Estimates, from a fitted model

Columns: ML-estimated enthalpy of formation [eV/atom]; ML-estimated thermal conductivity λ [W m⁻¹ K⁻¹]; ML-estimated volume per atom [Å³ per atom]
CeWS4 | -1.4 1.92 22
RbH$_{2}$SCl | -1.0 1.02 24
I$_{6}$W | -0.14 0.85 38
BIr$_{3}$ | -0.18 17.3 12.3
Sc5In3 | -0.53 3.31 23
Fe$_{3}$W | 0.04 14.6 12.2
AlSi | 0.00 23.2 18.4
AuMo$_{5}$ | 0.09 22.6 15.8
Y$_{5}$In$_{24}$ | -0.34 31.7 25
BTeOsPd | -0.15 8.9 15.7
Br4 Fe1 K1 | -1.2 1.16 33
Cmcm CoAsO$_{4}$ | -1.4 7.2 11.5
TaN$_{0.85}$O$_{0.15}$ | -1.3 21.9 11.4
N$_{15}$Si$_{4}$ | -0.02 25.6 13.4
Rb$_{3}$BiF$_{6}$ | -2.7 0.70 22
In$_{2}$Ge$_{4}$Se$_{7}$ | -0.38 0.92 25
Pd(SbF$_{6}$)$_{2}$ | -2.2 2.08 14.1
MgSnF$_{6}$ | -3.2 6.3 13.5
NaMn$_{3}$H$_{3}$F$_{10}$ | -2.6 1.61 11.6
SbS | -0.27 1.44 25
CaAuSiO$_{4}$F | -2.4 2.67 12.7
GeBi4Se7 | -0.32 0.77 27
Na$_{14}$Ga$_{4}$O$_{13}$ | -1.9 3.30 13.8
Ni$_{7}$Al | -0.22 63 11.1
Zr2S | -1.3 14.1 19.0
LiO3Cl | -0.78 1.71 12.7
CsLiGdCdF$_{7}$ | -3.4 1.04 15.5
Rb$_{4}$MnBH$_{9}$ | -0.30 1.11 16.8
Mg$_{0.36}$Cd$_{0.64}$O | -1.9 6.1 11.9
NiMg4Pt5 | -0.65 75 15.1
TmSeBr | -2.1 2.60 30
Y$_{0.5}$La$_{1.5}$C$_{2}$O$_{2}$ | -2.3 3.24 16.3